Predictions of a model fitted to DFT for known or invented materials (not first-principles results):

1. Co2NiRh [I-4m2, No. 119]: ML-r2SCAN plasma energy 6.03 eV
2. phosphorene monolayer/Ir(111) interface: ML-r2SCAN+rVV10 with HSE06 band edges (remark: this method failed a lab check) n-SBH 0.39 eV
3. cubic Nb(110)/cubic GaP(110) interface: ML-r2SCAN+rVV10 (remark: this method failed a lab check) work of separation 2.99 J m⁻²
4. Sr2Ca3GaP3Pt16 [Cm]: ML-r2SCAN estimated energy band gap 0.00 eV
5. Sc2VCo3S8 [P-62c, No. 190]: ML-r2SCAN estimated energy band gap 0.00 eV
6. TaMoO4 [Cmm2, No. 35]: ML-r2SCAN+U and HSE06 optical permittivity ε_opt 5.85
7. amorphous 63SiO2-29.5Y2O3-7.5Ta2O5 (mol%): ML-r2SCAN (remark: a learned potential made the glass) E_form -3.31 eV atom⁻¹
8. Au(001) bonded to Sn-terminated Zr2SnC(0001): ML-r2SCAN+rVV10 (remark: this method failed a lab check) work of separation 2.51 J m⁻²
9. Cs2BaTe2 [Ibam, No. 72], (010) surface, from the bulk band edges: ML-r2SCAN+rVV10 E_vac − E_VBM 3.85 eV
10. Zn4Se3O [Pmn21], Cr on Zn's site: ML-HSE06 (remark: further charges may be stable) trap level E_t − E_v (0/+) 0.74 eV
11. ONb [Cmmm, No. 65], (151) surface: ML-r2SCAN WF 3.27 eV
12. Ho3TlZr [P1]: ML-r2SCAN+rVV10 ΔH_f -0.21 eV atom⁻¹
13. amorphous 82.4SiO2-9.4La2O3-8.2Ga2O3 (mol%): ML-r2SCAN (remark: a learned potential made the glass) E_form -2.98 eV atom⁻¹
14. TlRu2 [Fd-3m, No. 227], neutral Ru vacancy (VRu), in the ruthenium-rich limit: ML-r2SCAN formation enthalpy 0.22 eV
15. Rb3AlS3 [P21/c]: ML-r2SCAN+rVV10 m_h* 10.3 m_e
16. NbPd2Rh [Pmmn, No. 59], (001) surface: ML-r2SCAN WF 4.78 eV